Estimated by a model fitted to DFT

Calculations on Li at an interstitial site directly beside the O monovacancy in monoclinic HfO2 [P21/c] with estimated HSE06 yield a binding energy (positive if they attract) (v_O(+2) + Li_i(+1) → v_O–Li_i(+3)) of -0.17 eV.

With ML-HSE06, we obtain for Be on Si's site next to Pt on Si's site in 4H-SiC (remark: shallow levels aren't counted) a position of the +1/0 level above the VBM of 0.18 eV.